formula; theory; segregation free energy at grain boundaries (ΔF_seg) [eV]
Y in W at 600 K; ML-DFT (r2SCAN); -1.9
Pb solute in Ag at 450 K; ML-DFT (r2SCAN); -0.3
Hg solute in Pd at 850 K; ML-DFT (r2SCAN); -0.2
S in Ni at 400 K; ML-DFT (r2SCAN); -1.3
Si solute in Ni at 600 K; ML-DFT (r2SCAN); -0.4
O solute in Au at 800 K; ML-DFT (r2SCAN); -0.3
O in Al at 650 K; ML-DFT (r2SCAN); -0.3
Ga solute in Ti at 550 K; ML-DFT (r2SCAN); -0.2
Al solute in Au at 550 K; ML-DFT (r2SCAN); -0.3
Tc solute in Au at 600 K; ML-DFT (r2SCAN); -0.1
Tl solute in Ag at 700 K; ML-DFT (r2SCAN); -0.2
Sc in Al at 850 K; ML-DFT (r2SCAN); -0.4
Se solute in Cu at 700 K; ML-DFT (r2SCAN); -0.8
Nb solute in Au at 400 K; ML-DFT (r2SCAN); -0.2
Ta in Ru at 550 K; ML-DFT (r2SCAN); -0.3
P-doped hcp-Co at 700 K; ML-DFT (r2SCAN); -0.8
Bi solute in Mo at 600 K; ML-DFT (r2SCAN); -1.6
Au solute in Al at 450 K; ML-DFT (r2SCAN); -0.5
Cr solute in Ag at 800 K; ML-DFT (r2SCAN); 0.0
Cd solute in Cu at 850 K; ML-DFT (r2SCAN); -0.5
Y solute in Ta at 650 K; ML-DFT (r2SCAN); -1.0
Ta solute in Al at 900 K; ML-DFT (r2SCAN); -0.3
Os solute in Pt at 650 K; ML-DFT (r2SCAN); 0.0
Hg solute in Ta at 500 K; ML-DFT (r2SCAN); -0.5
Au solute in Cu at 500 K; ML-DFT (r2SCAN); -0.3
Y in W at 550 K; ML-DFT (r2SCAN); -1.9
Li solute in Ag at 650 K; ML-DFT (r2SCAN); -0.1
H solute in Ta at 600 K; ML-DFT (r2SCAN); -0.6
Re solute in Pt at 600 K; ML-DFT (r2SCAN); 0.0
S solute in Cu at 500 K; ML-DFT (r2SCAN); -1.0
Sr solute in Pt at 800 K; ML-DFT (r2SCAN); -1.5
N solute in Ni at 550 K; ML-DFT (r2SCAN); -0.9